Figure 3. Structure of CsIn2P2, whose ML-estimated work function is 2.61 electron volts.